Rough figures, taken from calculations and perturbed at random.

The table lists the approximate r²SCAN highest transition state energy for dopant hopping for vacancy-assisted diffusion of substitutional nitrogen on oxygen sites in tetragonal stannous oxide (-1 charge state) (remark: In r2SCAN, at the highest saddle, a mostly filled level lies 0.15 eV above the host's conduction edge, so with that method's gap the defect may not hold this charge there) as 2.2 eV.
With approximate r²SCAN, the segregation energy from bulk GaAs for Mg incorporated on Ga or In sites at the In0.25Ga0.75As/GaAs(001) heterojunction interface (1.56×10¹⁴ atoms/cm²) is about -0.19 eV.
The short answer is that the approximate r2SCAN with HSE06 band edges electron Schottky barrier for VSb2 on AlGaN2(0001) (remark: this method failed its lab check) is 1.09 eV.
Going by approximate HSE06, the metastable transition level (4+/3+) above E_v for nitrogen at the oxygen position adjacent to strontium at the lanthanum position in rhombohedral LAO should be about 0.28 eV.
The approximate HSE06 number for the interfacial segregation energy (Si bulk reference) of B replacing Ge or Si at the interface between Ge and the Si(001) substrate (1.69×10¹⁴ atoms/cm²) is about -0.36 eV.
In the case of Sb replacing Ge or Si at the interface between Ge and the Si(110) substrate (1.59×10¹⁴ atoms/cm²), the interfacial segregation energy (Ge bulk reference) from approximate HSE06 is about 0.1 eV.
Applied to arsenic at the silicon position adjacent to interstitial oxygen in alpha-quartz silicon dioxide (P3221), approximate r²SCAN gives the metastable double acceptor level (-/2-) above E_v as about 6.38 eV.
Question: For vacancy-assisted diffusion of substitutional tin on calcium sites in fluorite-type calcium fluoride (neutral), what is the highest transition state energy for dopant hopping in approximate HSE06? Answer: about 1.29 eV.
Note that the approximate HSE06 metastable double acceptor level (-/2-) below E_c for F on O's site next to N on O's site in α-Al2O3 (R-3c) is about 0.78 eV.
